This document contains no calculations or measurements, only machine-learned estimates of what each named method would give. Some random noise has been added.

At the ML-estimated r2SCAN level, the work of separation after relaxation for B-terminated MoB2(0001) covered first with F at a dose of 2.8e14 cm^-2 and then with Na(110) (remark: not checked against measurements) is 1.5 J m-2.
Estimated impurity-modified work of separation for HfSi2(101) coated with NiAl(110), with 9.4 atoms of Cl per square nanometre at the boundary (remark: this method has passed no lab check, and failed one on pairs that react) (ML-estimated r2SCAN+rVV10): 0.9 J m-2.
Estimated relaxed adhesion energy (work per area to split the interface, minimized over which surface keeps the impurity) for Cu(001) deposited over F impurities at 7.6e14 cm⁻² on TiO2-terminated BaTiO3(001) (remark: not checked against measurements) (ML-estimated r2SCAN): 0.7 J m-2.
For the Au(111)/TaSi2(11-21) junction incorporating an amount of Cl equivalent to 0.44 ML (remark: this method has passed no lab check, and failed one on pairs that react), we find the ML-estimated r2SCAN+rVV10 relaxed separation energy per unit area to be 0.3 J m-2.
In ML-estimated r2SCAN+rVV10, the separation energy per unit area (after relaxation, impurity kept on the side that minimizes the energy) associated with an overlayer of TiAl(101) on tetragonal zirconia-structured HfO2(001) with Cr at 0.17 monolayer coverage at the buried interface (remark: this method failed a lab check: a work of adhesion's change between two substrates) is 1.54 J m-2.
Checked the ML-estimated r2SCAN+rVV10 separation energy per unit area (after relaxation, impurity kept on the side that minimizes the energy) for an overlayer of Ca(111) on Ti-terminated Ti2AlC(0001) with 2.1 Mn atoms per square nanometre at the buried interface (remark: this method has passed no lab check, and failed one on pairs that react) and got 2.4 J m-2.
